Surrogate-model predictions

At the ML-predicted HSE06 level, a nearest-neighbor pair of a cobalt interstitial and arsenic at a silicon site in 4H-SiC (remark: shallow levels aren't counted) shows a thermodynamic charge transition level (+1/0) from the valence band of 2.46 eV.

At the surrogate HSE06 level, Lu replacing a Hf atom next to a Si atom occupying a Hf site in HfO2 [Pca21] (remark: shallow levels aren't counted) shows a location of ε(0/-1) above the valence band edge of 1.08 eV.